ML estimates for possibly hypothetical materials

a-Si–Sc–Sr–O (25.1 at.% Si, 8.5 at.% Sc, 1.8 at.% Sr and 64.7 at.% O) by ML-HSE06 (remark: a learned potential made the glass) => estimated E_g (with band tails) 5.68 eV
PbZr0.25Ti0.75O3/CaSnO3 interface, pseudomorphic on SrZr0.25Ti0.75O3(001) by an ML model of a dielectric-dependent hybrid + SOC (remark: this method failed a lab check) => VBO (PbZr0.25Ti0.75O3 relative to CaSnO3) 1.84 eV
osmium (Im-3m, #229), Ni in dilute solid solution by ML-r2SCAN => solution energy relative to the elemental solute 0.64 eV
a-La–Nb–Ta–Ti–O (14.7 at.% La, 8 at.% Nb, 6 at.% Ta, 4.7 at.% Ti and 66.6 at.% O) by ML-r2SCAN+rVV10 (remark: a learned potential made the glass) => modulus of elasticity 85 GPa
1L TiS3 in contact with ZrC(100) by ML-r2SCAN+rVV10 with HSE06 band edges (remark: this method failed a lab check) => electron barrier height 0.17 eV
BLiS4Zn2 (I-4, #82) by ML-r2SCAN => conduction-band effective mass 0.42 m₀
interface between Sn0.7La0.3O1.85 and 4H-SiC by ML-r2SCAN with hybrid band edges (remark: a learned potential made the glass; this method failed a lab check) => conduction band discontinuity (Sn0.7La0.3O1.85 relative to 4H-SiC) -1.40 eV
a-B–Hf–Al–O (25.6 at.% B, 8.8 at.% Hf, 3.8 at.% Al and 61.8 at.% O) by ML-r2SCAN+rVV10 (remark: a learned potential made the glass) => modulus of elasticity 66 GPa
intermetallic InPd2Cd (Fm-3m, #225) by ML-r2SCAN => estimated bandgap 0.00 eV
calcium hydroxide(1 1 1) (P212121, #19) by ML-r2SCAN+rVV10 => γ_surf 0.70 J m⁻²
Rh2Ge3Se3 (R-3), F on Se's site, in the growth that favours it most by ML-r2SCAN with HSE06 band edges (remark: further charges may be stable) => ΔH_f (E_F = E_VBM + E_g/2) 1.79 eV
Ga2(HPO3)3 (P63/m), neutral H vacancy, H-rich by ML-r2SCAN+U => formation enthalpy 2.78 eV
interface between Lu0.9Si0.1O0.94N0.4 and 4H-SiC by ML-r2SCAN with hybrid band edges (remark: a learned potential made the glass; this method failed a lab check) => conduction band discontinuity (Lu0.9Si0.1O0.94N0.4 relative to 4H-SiC) 0.00 eV
Mo2O3Se (P-6m2, #187), O_Se + Se_O antisite pair, charge: 0 by ML-r2SCAN+rVV10 => site-exchange energy for two neighboring atoms 0.38 eV
ZnCdSe (37.5% Zn)/ZnSeTe (18.75% Te) interface, pseudomorphic on CdSe0.5Te0.5(001) by ML-HSE06 + SOC (remark: this method failed a lab check) => CBO (ZnSe0.8125Te0.1875 relative to Zn0.375Cd0.625Se) 0.31 eV
a-Ta–Y–Bi–O (20.6 at.% Ta, 8.9 at.% Y, 2.2 at.% Bi and 68.3 at.% O) by ML-r2SCAN+rVV10 (remark: a learned potential made the glass) => modulus of elasticity 95 GPa
strontium hafnate(0001) (R-3, #148) by an ML model of the study of adsorption in HSE06+D4 (starting from r2SCAN's structures) => adsorption energy ΔE_F calculated with HSE06+D4 1.36 eV
Ta3Pt deposited on HfO2 by ML-r2SCAN (remark: a learned potential made the glass) => unrelaxed work of separation 3.34 J m⁻²
Sc6Sn2C (P21/c), (010) surface by ML-r2SCAN => γ_surf 1.31 J m⁻²
Ag5Ca4La2P2Pd7 (P2/m, #10) by ML-r2SCAN => ħω_p 3.12 eV
Hg6Se5S (C2/m), La on Hg's site by ML-r2SCAN with HSE06 band edges (remark: further charges may be stable) => (+/0) defect level above the top of the valence band 0.40 eV
intermetallic Mg2Ni4RhAu4 (Pnma, #62), Mg_Ni + Ni_Mg antisite pair, charge: 0 by ML-r2SCAN => site-exchange energy for two neighboring atoms 0.24 eV
Se in Al at 900 K by ML-r2SCAN => grain boundary segregation free energy -0.87 eV
intermetallic Dy16Y2AlSn (P4mm, #99) by ML-PBEsol (remark: 4f levels left out) => estimated bandgap 0.00 eV